Estimates for ideal, clean interfaces

When Y2BiO2(001) on CaHBr(001) is calculated with ML-predicted r2SCAN+rVV10 (remark: this method failed a lab check: work of separation), the interfacial work of separation is 0.47 J/m^2. When Ni3Sn4(100) on BaSnO3(100) is calculated with ML-predicted r2SCAN+rVV10 (remark: this method failed a lab check: work of separation), the interfacial work of separation is 1.73 J/m^2. When Pb2ZrTiO6(110) [perovskite (100)] on RbN3(112) is calculated with ML-predicted r2SCAN+rVV10, the interfacial work of separation is 0.81 J/m^2. We ran ML-predicted r2SCAN+rVV10 on the Os(0001)/tetragonal zirconia-type ZrO2(001) interface (remark: this method failed a lab check: a work of adhesion's change between two substrates) and found that its interfacial work of separation is 1.59 J/m^2. When SrNbO3(010) on Sb2S3(100) is calculated with ML-predicted r2SCAN+rVV10 (remark: this method failed a lab check: work of separation), the interfacial work of separation is 1.1 J/m^2. When Pd3S(111) on As2Te3(201) is calculated with ML-predicted r2SCAN+rVV10 (remark: this method failed a lab check: work of separation), the interfacial work of separation is 1.72 J/m^2. We ran ML-predicted r2SCAN+rVV10 on NdHg(100) on InTe(100) and found that its interfacial work of separation is 1.73 J/m^2. When Cr2AlC(0001) on Ca3BiN(110) is calculated with ML-predicted r2SCAN+rVV10 (remark: this method failed a lab check: work of separation), the interfacial work of separation is 1.18 J/m^2. We ran ML-predicted r2SCAN+rVV10 on I4/mmm Rb2CaH4(001) on Pm-3m SrTiO3(100) and found that its interfacial work of separation is 0.54 J/m^2. We ran ML-predicted r2SCAN+rVV10 on I-42d CuAlSe2(110) on P63mc PbI2(0001) [4H polytype] and found that its interfacial work of separation is 0.2 J/m^2. When Fm-3m Co2FeAl(111) on I4/mmm K2HgO2(110) is calculated with ML-predicted r2SCAN+rVV10 (remark: this method failed a lab check: work of separation), the interfacial work of separation is 1.66 J/m^2. We ran ML-predicted r2SCAN+rVV10 on TiSe(10-10) on V3Ge(110) and found that its interfacial work of separation is 3.23 J/m^2.